{"compound": "Ni2ZnMoO6", "space_group": "P1", "method": "ML-HSE06", "formation energy from the elements [eV per atom]": -1.54}
{"compound": "Pd5InS", "space_group": "Pmmm", "method": "ML-r2SCAN", "formation energy from the elements [eV per atom]": -0.40}
{"compound": "CaCl2·6H2O", "space_group": "No. 150", "method": "ML-r2SCAN+rVV10", "formation energy from the elements [eV per atom]": -1.35}
{"compound": "BaMoSiN4", "space_group": "No. 173", "method": "ML-r2SCAN", "formation energy from the elements [eV per atom]": -1.03}
{"compound": "Rb2CuAs", "space_group": "Cmcm", "method": "ML-r2SCAN", "formation energy from the elements [eV per atom]": -0.42}
{"compound": "Ta5Ge", "space_group": "Cmmm", "method": "ML-r2SCAN", "formation energy from the elements [eV per atom]": -0.10}
{"compound": "Ac6SiS5", "space_group": "No. 12", "method": "ML-r2SCAN+rVV10", "formation energy from the elements [eV per atom]": -2.12}
{"compound": "ScC3N5", "space_group": "No. 14", "method": "ML-r2SCAN+rVV10", "formation energy from the elements [eV per atom]": -0.46}
{"compound": "InAl5P4", "space_group": "No. 160", "method": "ML-r2SCAN+rVV10", "formation energy from the elements [eV per atom]": -0.50}
{"compound": "Nb3O2", "space_group": "No. 194", "method": "ML-r2SCAN+rVV10", "formation energy from the elements [eV per atom]": -1.72}
{"compound": "Ga2RuO5", "space_group": "No. 166", "method": "ML-r2SCAN", "formation energy from the elements [eV per atom]": -1.57}
{"compound": "GeCa2FeSe4", "space_group": "No. 225", "method": "ML-r2SCAN+rVV10", "formation energy from the elements [eV per atom]": -1.19}
{"compound": "Cs3Ta10MoSe9S", "space_group": "No. 129", "method": "ML-r2SCAN", "formation energy from the elements [eV per atom]": -0.98}
{"compound": "LiTaOF4", "space_group": "P4/n", "method": "ML-r2SCAN", "formation energy from the elements [eV per atom]": -3.36}
{"compound": "NbV2CuRh2W", "space_group": "No. 59", "method": "ML-r2SCAN", "formation energy from the elements [eV per atom]": -0.24}
{"compound": "Ag3Au4In2", "space_group": "C2/m", "method": "ML-r2SCAN", "formation energy from the elements [eV per atom]": -0.12}